Surrogate-model predictions

* film of cobalt distannide (110) (I4/mcm) on yttrium diboride (101̄1) (P6/mmm): ML-predicted r²SCAN+rVV10 work of interfacial separation 1.91 J/m²